Within ML-r²SCAN+U, La5Mo2O12 [P1] (at 300 K) is found to have a median speed of heat-carrying phonons of 2.81 km/s.